Estimates, from a fitted model

Columns: ML-estimated high-frequency dielectric constant; ML-estimated bulk modulus B [GPa]
chalcopyrite AuInSe2, 9.0 53
SiTlS (Pnna), 9.5 32.7
CdBa4Te4S, 6.0 35.1
InSbN2, 8.5 101
Na12Al3Si4Ag3Se20, 4.60 30.3
Ba1.83Mg0.36Nb1.64O6.39, 4.47 128
Ru0.1Ta0.93O2, 8.4 216
SmMg5V3O14, 3.60 116
Mg3Mn4PbO12, 6.3 172
Eu3B4O10, 3.50 135
Ag2Se2, 10.7 40.8
TbK2Cl2F3, 2.42 33.2
Cd0.9Mg0.1O, 4.66 131
Co2Cs4O5Rb2, 3.44 31.9
Fe4Nd2SiS11, 7.6 61
Al0.31In0.69N, 5.6 154
CuHgS2, 10.6 68
FHfN, 4.94 182
Fe3CdSr2As4P, 13.8 63
SrF3, 2.89 64
palladium monochloride, 6.9 35.2
Na0.94Li0.06InO2, 3.50 101
GdBiO3, 5.2 86
NaF0.06Br0.94, 2.56 21.5